Values estimated by a neural network for materials that may not exist (not simulated directly).

[ML-r²SCAN] Ga4SiO8 [C2/m]: bulk modulus = 182 GPa
[ML-r²SCAN] SrGaSn [P-6m2]: bulk modulus = 43.2 GPa